These calculated values have been blurred a little, so none is exact

1. gallium phosphide (GaP), gallium-vacancy-assisted migration of gallium-site magnesium, charge state -4: approximate HSE06 (remark: The guest and the vacancy have formal charges of one sign, so they may repel, and be kept together only by the definition; In r2SCAN a form with the empty site further from the guest, or the host further rearranged, lies up to 0.3 eV below the lowest compact form; The r2SCAN search in 216 sites also met a path whose top is at only about 1.8 eV) three-dimensional migration energy 2.35 eV
2. indium oxide (In<sub>2</sub>O<sub>3</sub>) (space group Ia-3), palladium diffusing interstitially, bixbyite, charge state +2, unpaired electrons: 2: approximate r²SCAN (remark: The lowest form's or the saddle's largest moves, in the smaller cell and then in HSE06, add up to over 0.8 Å, so HSE06's value is less sure; If the spin changes on the way, to 0 unpaired electrons, the barrier in r2SCAN could be as low as 1.35 eV; If the spin changes on the way, to 0 unpaired electrons, the barrier in HSE06 could be as low as 1.25 eV) three-dimensional migration energy 1.58 eV
3. gallium antimonide (GaSb), cobalt diffusing interstitially, charge state +1, unpaired electrons: 2: approximate r²SCAN (remark: The search reached its limit of time before it had tried every likely hop, so a lower path is likelier than usual) three-dimensional migration energy 0.41 eV
4. indium gallium arsenide (InGaAs<sub>2</sub>) (space group P-4m2), hafnium diffusing interstitially, ordered zinc-blende, charge state +2: approximate HSE06 migration energy in the (0 0 1) plane 0.38 eV
5. lithium tantalum oxide (LiTaO<sub>3</sub>) (space group R3c), phosphorus diffusing interstitially, rhombohedral, charge state +3: approximate r²SCAN migration energy in the (0 0 1) plane 4.08 eV
6. BN (space group P6<sub>3</sub>/mmc), tantalum diffusing interstitially, hexagonal, charge state +2, unpaired electrons: 3: approximate HSE06 migration energy in the (0 0 1) plane 1.81 eV
7. Sc2O3 (space group Ia-3), As migration by the interstitial mechanism, bixbyite, charge +5: approximate r²SCAN (remark: r2SCAN's barrier changed by -0.57 eV from the smaller supercell to the larger, so it may not be converged in the cell's size) three-dimensional migration energy 2.03 eV
8. zirconium oxide (ZrO<sub>2</sub>) (space group P2<sub>1</sub>/c), oxygen-vacancy-assisted migration of oxygen-site fluorine, monoclinic, charge state +1: approximate r²SCAN migration energy in the (1 0 0) plane 2.31 eV
9. LaAlO3 (space group R-3c), Ni migration by the interstitial mechanism, rhombohedral, charge +2: approximate r²SCAN (remark: At the highest saddle the closed shell isn't the lowest electronic state; If the spin changes on the way, to 2 unpaired electrons, the barrier in r2SCAN could be as low as 2.36 eV; If the spin changes on the way, to 2 unpaired electrons, the barrier in HSE06 could be as low as 2.08 eV) migration barrier E<sub>m</sub> in the [1 2 -1] direction 3.12 eV
10. BeO (space group P63mc), Co migration by the interstitial mechanism, wurtzite, charge 0, unpaired electrons: 1: approximate r²SCAN migration energy in the (0 0 1) plane 0.31 eV
11. yttrium aluminum oxide (Y<sub>3</sub>Al<sub>5</sub>O<sub>12</sub>) (space group Ia-3d), ruthenium diffusing interstitially, garnet, charge state +4, unpaired electrons: 2: approximate HSE06 (remark: In r2SCAN a form with the displaced host atom further from the guest, or the host further rearranged, lies up to 0.2 eV below the lowest compact form) three-dimensional migration energy 1.65 eV
12. tungsten sulfide (WS<sub>2</sub>) (space group P6<sub>3</sub>/mmc), arsenic diffusing interstitially, bulk 2H, charge state -1: approximate r²SCAN (remark: In r2SCAN a form with the displaced host atom further from the guest, or the host further rearranged, lies up to 0.3 eV below the lowest compact form) migration energy in the (0 0 1) plane 0.56 eV
13. tin oxide (SnO<sub>2</sub>) (space group P4<sub>2</sub>/mnm), manganese diffusing interstitially, rutile, charge state +3, unpaired electrons: 4: approximate r²SCAN migration barrier E<sub>m</sub> in the [0 0 1] direction 0.13 eV
14. lanthanum oxide (La<sub>2</sub>O<sub>3</sub>) (space group P-3m1), phosphorus diffusing interstitially, hexagonal, charge state +5: approximate r²SCAN (remark: The lowest form's or the saddle's largest moves, in the smaller cell and then in HSE06, add up to over 0.8 Å, so HSE06's value is less sure) migration energy in the (0 0 1) plane 3.05 eV
15. hafnium zirconium oxide (HfZrO<sub>4</sub>) (space group Pc), beryllium diffusing interstitially, ordered ferroelectric, charge state +2: approximate r²SCAN migration barrier E<sub>m</sub> in the [1 0 0] direction 0.66 eV
16. strontium titanium oxide (SrTiO<sub>3</sub>) (space group I4/mcm), germanium diffusing interstitially, tetragonal, charge state +4: approximate r²SCAN three-dimensional migration energy 0.89 eV
17. GeO2 (space group P3121), N migration by the vacancy mechanism, α-quartz, on O's site, paired with a vacancy of O, charge -1: approximate r²SCAN (remark: At the highest saddle the closed shell isn't the lowest electronic state) three-dimensional migration energy 3.37 eV
18. SiC (space group P6<sub>3</sub>mc), vanadium diffusing interstitially, 4H, charge state +2, unpaired electrons: 3: approximate HSE06 migration energy in the (0 0 1) plane 3.36 eV
19. Si<sub>2</sub>N<sub>2</sub>O (space group Cmc2<sub>1</sub>), vanadium diffusing interstitially, orthorhombic, charge state +2, unpaired electrons: 3: approximate r²SCAN migration barrier E<sub>m</sub> in the [0 0 1] direction 0.76 eV
20. gallium oxide (Ga<sub>2</sub>O<sub>3</sub>) (space group C2/m), nickel diffusing interstitially, β-phase, charge state +1, unpaired electrons: 1: approximate r²SCAN migration barrier E<sub>m</sub> in the [0 1 0] direction 0.41 eV
21. aluminum oxide (Al<sub>2</sub>O<sub>3</sub>) (space group R-3c), chlorine diffusing interstitially, corundum, charge state -1: approximate r²SCAN (remark: In r2SCAN a form with the displaced host atom further from the guest, or the host further rearranged, lies up to 0.2 eV below the lowest compact form; The r2SCAN search in 270 sites also met a path whose top is at only about 0.8 eV) three-dimensional migration energy 0.8 eV
22. zinc sulfide (ZnS) (space group F-43m), helium diffusing interstitially, zinc-blende, charge state 0: approximate r²SCAN three-dimensional migration energy 0.27 eV
23. C (space group Fd-3m), carbon-vacancy-assisted migration of carbon-site indium, diamond-cubic, charge state -2, unpaired electrons: 1: approximate r²SCAN (remark: r2SCAN's barrier changed by -0.86 eV from the smaller supercell to the larger, so it may not be converged in the cell's size) three-dimensional migration energy 10.32 eV
24. aluminum arsenide (AlAs), sulfur diffusing interstitially, charge state -2: approximate r²SCAN three-dimensional migration energy 1.19 eV